Compound  Symmetry  Theory  Elastic constant (C12) [GPa]
YSb5  P6/mmm, #191  ML-r2SCAN  39
LaMgRh2In4  Amm2, #38  ML-r2SCAN  87